compound	symmetry	system	method	remark	result
monolayer GeSe on TiTe2	-	-	ML-r²SCAN+rVV10 with HSE06 band edges	this method failed a lab check	electron barrier 1.6 eV
cubic SrTiO₃(100) on pyrochlore La₂Zr₂O₇(110)	-	-	ML-r²SCAN+rVV10	this method failed a lab check	work of separation 1.3 J/m²
Rb3Fe2H9	P63/mmc	interstitial Rb	ML-HSE06	further charges may be stable	transition level above valence band (+1/0) 2.5 eV
strontium arsenate (Sr₃(AsO₄)₂)	R3̄m	-	ML-r2SCAN	-	mean lattice thermal conductivity with one isotope of each element at 300 K by the Boltzmann equation in r2SCAN 1.4 W/(m K)